Calculated results with some random noise added

| Formula | Space group | System | Functional | Binding energy (positive if they attract) (Mg_Hf(-2) + Si_Hf(0) → Mg_Hf–Si_Hf(-2)) [eV] |
|---|---|---|---|---|
| HfO2 | Pca21 | Mg substituting for Hf in the first coordination shell of the Si_Hf substitutional defect | approximate HSE06 | 0.63 |